Estimated by a model fitted to DFT

* Ni$_{3}$Sn$_{4}$ (20-1) [C2/m]/CdS (110) [F-43m]: estimated r²SCAN+rVV10 (remark: this method failed a lab check: work of separation) interfacial work of separation 1 J m-2
* SrSn$_{2}$As$_{2}$ (0001) [R-3m]/CrSBr (001) [Pmmn]: estimated r²SCAN+rVV10 (remark: this method failed a lab check: work of separation) interfacial work of separation 0.3 J m-2